Properties predicted by machine learning (not simulated directly)

Calculations on orthorhombic ZnCaSnO4 (space group Imma) with ML-DFT (r2SCAN) yield a ΔE_f with SOC of -2.16 eV atom⁻¹. Calculations on monoclinic Rb6InAs3 (space group P2_1/m) (at 300 K) with ML-r2SCAN+rVV10 yield a phonon thermal diffusivity of 0.39 mm²/s. Calculations on monoclinic Hf2ZrNi4Sb4 (space group Pm) with ML-DFT (r2SCAN) yield an elastic tensor component C12 of 84 GPa. Calculations on substitutional platinum on the radium site in rhombohedral RaSiP2 (space group R-3m) with ML-hybrid DFT (HSE06) (remark: further charges may be stable) yield an E_CBM - E(-1/0) of 0.52 eV. Calculations on monoclinic Ca2Sc2Ga5Pd3Ru6 (space group C2/m) with ML-DFT (r2SCAN) yield a localised surface plasmon Q factor (−ε_1/ε_2) for 633 nm light of 0.08. Calculations on Ba3Ti2S7 (space group Fmm2) with ML-DFT (r2SCAN) yield a longitudinal sound velocity of 4.58 km/s. With ML-DFT (r2SCAN), we obtain for monoclinic Bi(SeO4)I (space group P2_1/c) a spacing of the two lowest CBs of 0.08 eV. Calculations on La4IrAg3 (space group P4/mmm) with ML-DFT (r2SCAN) yield a Poisson's coefficient ν of 0.393.